Predictions of a model fitted to DFT for possibly hypothetical materials (not calculations)

Crystal & Space group & Theory & K0 [GPa] \\
\hline
Sr16Zn8Cu7Pd & R3m & ML-r2SCAN+rVV10 & 24.8 \\
MgCdBa2O4 & P3121, No. 152 & ML-r2SCAN+U & 81 \\
CdNiS2 & P-4m2, No. 115 & ML-r2SCAN+rVV10 & 75 \\
Hg4TeSe3 & R3m & ML-r2SCAN+rVV10 & 48.8 \\
MgK2SiGe4 & C2/m, No. 12 & ML-r2SCAN+rVV10 & 42.9 \\
Zr7PMo8O32 & C2, No. 5 & ML-r2SCAN+U & 222 \\
Zr3TaN4 & Cmmm, No. 65 & ML-r2SCAN+rVV10 & 294 \\
Ir5Re3 & Cmmm, No. 65 & ML-r2SCAN meta-GGA & 367 \\